Surrogate-model predictions

Crystal	Case	Method	Remark	Result
InP	Ti_{In}-Li_{In} associate	ML-estimated HSE06	-	binding energy (Fermi energy at the conduction band edge, energy released on pairing) 0.35 eV
m-ZrO2	W_{Zr}-Ta_{Zr} associate	ML-estimated HSE06	shallow levels aren't counted	ε(+2/+1) − E_v 3.34 eV
CuAu-type InGaAs2	K_{i}-Be_{Ga} associate, an ordered alloy	ML-HSE06	-	binding energy (neutral pair from neutral constituents, energy released on pairing) 0.98 eV
monoclinic HfO2	Sr_{Hf}-Cu_{Hf} associate	ML-HSE06	-	binding energy ((Cu_{Hf}–Sr_{Hf})′′ from Cu_{Hf}′ + Sr_{Hf}′, energy released on pairing) 1.37 eV